Surrogate-model predictions

The S-Ti pair (S_{Ge}–Ti_{Ge}) in diamond-cubic germanium was studied in ML-HSE06 (remark: shallow levels aren't counted), where its E(0/+) - E_VBM equals 0.28 eV.
The H-Ni pair (H_{i}–Ni_{i}) in cubic diamond (carbon) was studied in ML-HSE06, where its binding energy of the complex (H_{i}× + Ni_{i}• → (H_{i}-Ni_{i})•, > 0 is attractive) equals 1.19 eV.
The Ge-W pair (Ge_{Zr}–W_{Zr}) in m-zirconium dioxide was studied in ML-predicted HSE06, where its binding energy of the complex (Ge_{Zr}• + W_{Zr}•• → (Ge_{Zr}-W_{Zr})•••, > 0 is attractive) equals 0.04 eV.
Within ML-estimated HSE06, the Na-O pair (Na_{Ti}–O_{Ti}) in anatase titania (remark: shallow levels aren't counted) is found to have an E(-/+) - E_VBM of 1.37 eV.
The Ge-Ti pair (Ge_{W}–Ti_{W}) in 2H-tungsten diselenide was studied in estimated HSE06, where its binding energy of the complex (Fermi energy at the valence band edge, > 0 is attractive) equals 0.01 eV.
Cl migration by the vacancy mechanism in Si2N2O in Cmc21 (orthorhombic, on N's site, paired with a vacancy of N, charge +1) was studied in surrogate HSE06, where its migration barrier equals 4.84 eV.
The B-Lu pair (B_{La}–Lu_{La}) in A-lanthana was studied in surrogate HSE06 (remark: shallow levels aren't counted), where its E(3-/2-) - E_VBM equals 5.14 eV.
Within estimated HSE06, S on O's site next to Te on O's site in θ-Al2O3 in C2/m is found to have a binding energy of the complex (S_{O}× + Te_{O}× → (S_{O}-Te_{O})×, > 0 is attractive) of 0.39 eV.
Within ML-predicted HSE06, the S-Cr pair (S_{O}–Cr_{i}) in HfO2 (hafnia) in Pca21, no. 29 is found to have a binding energy of the complex (Fermi energy at the conduction band edge, > 0 is attractive) of 0.58 eV.
Zn migration by the vacancy mechanism in NiSi2 in Fm-3m (fluorite-type, on Si's site, paired with a vacancy of Si) was studied in ML-predicted r2SCAN, where its migration barrier equals 1.98 eV.
Interstitial Hf (Hf_{i}) diffusion in zinc-blende ZnSe (1+ charge state) was studied in ML-r2SCAN, where its migration barrier equals 1.46 eV.
The K-Mo pair (K_{In}–Mo_{In}) in bixbyite indium(III) oxide was studied in surrogate HSE06, where its binding energy of the complex (neutral defects, > 0 is attractive) equals 4.72 eV.